Values estimated by a neural network for real and hypothetical materials (not simulated directly)

ML-DFT-r2SCAN run on Cu2Fe3Mn3 (Pmmm, no. 47) finished: intraband plasma frequency = 4.2 eV
ML-DFT-r2SCAN run on Al4ZnY5 (P4/mmm, no. 123) finished: intraband plasma frequency = 3.1 eV
ML-DFT-r2SCAN run on Ir3CuZr4 (I4/mmm, no. 139) finished: intraband plasma frequency = 4.1 eV
ML-DFT-r2SCAN run on NiCa2As (Amm2, no. 38) finished: intraband plasma frequency = 2.7 eV